| Compound | Space group | System | Theory | Result |
|---|---|---|---|---|
| cubic ScZn13Ga3Co4Ag | F-43m | - | ML-r²SCAN | predicted band gap 0.0 eV |
| trigonal Pt2Bi3S | P-3m1 | (0001) surface | ML-RPBE | RPBE-calculated nitrogen adsorption energy ΔE_N* 2.0 eV |